Estimates for ideal, clean interfaces

Ca3SnO (110) deposited on OsSi (110) was studied in estimated r²SCAN+rVV10, where its interfacial work of separation equals 2.14 J m⁻².
YGe (111) deposited on ZrGe (010) was studied in estimated r²SCAN+rVV10, where its interfacial work of separation equals 1.97 J m⁻².
P-3m1 Sb2Te(0001) on Pnma Co2Si(001) was studied in estimated r²SCAN+rVV10, where its interfacial work of separation equals 1.69 J m⁻².
Im-3m Ra(100) on Fd-3m C(100) was studied in estimated r²SCAN+rVV10 (remark: this method failed a lab check: work of separation), where its interfacial work of separation equals 2.06 J m⁻².
Within estimated r²SCAN+rVV10, PrMg (100) deposited on InS (100) (remark: this method failed a lab check: work of separation) is found to have an interfacial work of separation of 2.9 J m⁻².
cubic C (111) deposited on InF3 (0001) was studied in estimated r²SCAN+rVV10, where its interfacial work of separation equals 0.8 J m⁻².
Within estimated r²SCAN+rVV10, I4/mcm W5Si3(100) on Pm-3m Po(100) is found to have an interfacial work of separation of 1.61 J m⁻².
ScSe (100) deposited on Ta5Ge3 (110) was studied in estimated r²SCAN+rVV10, where its interfacial work of separation equals 1.91 J m⁻².
Within estimated r²SCAN+rVV10, PdGa (110) deposited on trigonal SiO2 (01-11) (remark: this method failed a lab check: work of separation) is found to have an interfacial work of separation of 1.35 J m⁻².
Within estimated r²SCAN+rVV10, YIr2 (100) deposited on Au (110) is found to have an interfacial work of separation of 3.51 J m⁻².
Cu (111) deposited on CoAl (110) was studied in estimated r²SCAN+rVV10, where its interfacial work of separation equals 3.58 J m⁻².
Within estimated r²SCAN+rVV10, TaO2 (110) deposited on LaOBr (001) (remark: this method failed a lab check: work of separation) is found to have an interfacial work of separation of 0.58 J m⁻².
HoAs (100) deposited on HfB12 (100) was studied in estimated r²SCAN+rVV10, where its interfacial work of separation equals 1.97 J m⁻².
K2Pt (110) deposited on ScNiSb (110) was studied in estimated r²SCAN+rVV10, where its interfacial work of separation equals 1.37 J m⁻².
NbP (001) deposited on In (001) was studied in estimated r²SCAN+rVV10, where its interfacial work of separation equals 3.26 J m⁻².
Ir2Si (001) deposited on Pd3Te2 (110) was studied in estimated r²SCAN+rVV10, where its interfacial work of separation equals 2.4 J m⁻².